Surrogate-model predictions

formula & case & method & result \\
\hline
sapphire (aluminum(III) oxide) & F–Sc defect pair ($\mathrm{F_{i}}$–$\mathrm{Sc_{Al}}$) & ML-estimated HSE06 & binding energy ($\mathrm{Sc_{Al}}$[0] + $\mathrm{F_{i}}$[0] -> ($\mathrm{Sc_{Al}}$-$\mathrm{F_{i}}$)[0], positive if bound) 0.63 eV \\
baddeleyite-type hafnium(IV) oxide & Y–P defect pair ($\mathrm{Y_{Hf}}$–$\mathrm{P_{Hf}}$) & estimated HSE06 & binding energy (E$_F$ at the CBM, positive if bound) -0.35 eV \\